Predictions of a model fitted to DFT for real and hypothetical materials (not calculations):

Nb$_{5}$Ga$_{3}$ (space group I4/mcm, No. 140) was studied in ML-r²SCAN, where its B$_{0}$ equals 175 GPa. antifluorite K$_{2}$S(110) grown on zircon-type ZrSiO$_{4}$(110) was studied in ML-r²SCAN+rVV10 (remark: this method failed a lab check), where its work of separation equals 0.76 J m⁻². the Ba$_{2}$PtSi(11$\bar{2}$0) surface (space group R3m, No. 160) was studied in ML-r²SCAN, where its fluorine adsorption energy calculated with the r²SCAN functional equals -2.90 eV. Within ML-r²SCAN, Co$_{8}$IrPt$_{23}$ (space group P4/mmm, No. 123) is found to have a G-modulus of 97 GPa. Within ML-r²SCAN+U, Li$_{4}$TiFe$_{2}$GeO$_{8}$ (space group Cm, No. 8) is found to have a B$_{0}$ of 121 GPa. Within ML-r²SCAN, Mg$_{2}$Nb$_{6}$Ni$_{7}$P$_{6}$ (space group P1, No. 1) is found to have a G-modulus of 97 GPa. Within ML-r²SCAN, Sc and P on each other's sites in ScP2 (space group Pnma) (charge: 0) is found to have an antisite pair formation energy (nearby sites) of 3.17 eV. Within ML-r²SCAN, Hf$_{3}$SnS$_{8}$ (space group P$\bar{3}$m1, No. 164) (at 300 K) is found to have an isotopically pure lattice thermal conductivity of 7.2 W/mK.